Approximate values from a learned model (not first-principles results).

ML-HSE06 predicts that an As substitutional on Si (AsSi) in pectolite (NaCa$_{2}$Si$_{3}$O$_{8}$(OH)) (remark: further charges may be stable) has a transition level above valence band (0/-1) of 3.93 eV.

ML-r2SCAN+rVV10 with HSE06 band edges predicts that a Co substitutional on Sc (CoSc) in ScSbTe$_{3}$ (Pnma) (remark: further charges may be stable) has a transition level above valence band (0/-1) of 0.39 eV.

ML-HSE06 predicts that interstitial O in C5H8N6O (R3) (remark: further charges may be stable) has a transition level above valence band (0/-1) of 3.28 eV.

ML-r2SCAN with HSE06 band edges predicts that an Al substitutional on C (AlC) in SiC (R$\bar{3}$) (remark: further charges may be stable) has a transition level above valence band (0/-1) of 2.02 eV.

ML-r2SCAN with HSE06 band edges gives an Y substitutional on Ba (YBa) in BaSc$_{2}$Si$_{3}$O$_{10}$ (P2$_{1}$/m) (remark: further charges may be stable) a transition level above valence band (0/-1) of 6.13 eV.

ML-HSE06 predicts that antisite Se on the In sublattice (SeIn) in In$_{2}$Se$_{2}$S (I4$_{1}$md) (remark: further charges may be stable) has a transition level above valence band (0/-1) of 1.04 eV.

ML-HSE06 predicts that a Pd substitutional on P (PdP) in Rb$_{4}$SbP$_{3}$ (Amm2) (remark: further charges may be stable) has a transition level above valence band (0/-1) of 1.06 eV.

ML-HSE06 predicts that Sn vacancy in CsSn3As3 (Pnma) (remark: further charges may be stable) has a transition level above valence band (0/-1) of 0.38 eV.